These calculated values have been blurred a little, so none is exact.

Within approximate r2SCAN, the E_seg (relative to bulk Al0.5Ga0.5As) for Bi incorporated on the As sublattice at the Al0.5Ga0.5As-on-GaAs(001) interface (0.78 x 10^14 cm^-2) comes to about -0.3 eV.
Q: What is the approximate r2SCAN energy of segregation from the silicon interior to the interface for Al replacing Ge or Si at the interface between Si0.5Ge0.5 and the Si(110) substrate (1.19 x 10^14 cm^-2) (remark: the alloy is an ordered stand-in)? A: -0.30 eV.
Evaluating the energy of segregation from the germanium interior to the interface for substitutional Bi on the Ge site at the GaAs/Ge(001) interface (0.78 x 10^14 cm^-2) with approximate r2SCAN gives 0.03 eV.
If you need the E_seg (relative to bulk Si0.5Ge0.5) for interfacial O_i in Si0.5Ge0.5/Si(111) (1.95 x 10^14 cm^-2) (remark: the alloy is an ordered stand-in), approximate r2SCAN gives 0.02 eV.
The predicted E_seg (relative to bulk AlN) for substitutional Cd on the Al or Ga site at the AlN/GaN(0001) heterointerface (2.85 x 10^14 cm^-2), using approximate HSE06, is -0.13 eV.
Based on approximate r2SCAN, the E_seg (relative to bulk Al0.25Ga0.75N) for substitutional Cd on the Al or Ga site at the Al0.25Ga0.75N/GaN(0001) heterointerface (2.85 x 10^14 cm^-2) is estimated at 0.0 eV.
The entry for Al in place of Ge or Si at the interface of Ge on Si(001) (1.69×10¹⁴ per cm²) records the approximate r2SCAN energy of segregation from the silicon interior to the interface as -0.72 eV.
With approximate r2SCAN, the E_seg (relative to bulk InP) for substitutional Cd on the Ga or In site at the In0.5Ga0.5As/InP(001) heterointerface (1.43 x 10^14 cm^-2) is about -0.2 eV.
Q: What is the approximate r2SCAN energy of segregation from the germanium interior to the interface for substitutional Zn on Ge or Si sites at the Ge/Si(111) interface (1.95 x 10^14 cm^-2)? A: 0.1 eV.
With approximate r2SCAN, the energy of segregation from the germanium interior to the interface for substitutional Se on Ge or Si sites at the Si0.5Ge0.5/Ge(001) interface (1.55 x 10^14 cm^-2) (remark: the alloy is an ordered stand-in) is about -0.2 eV.
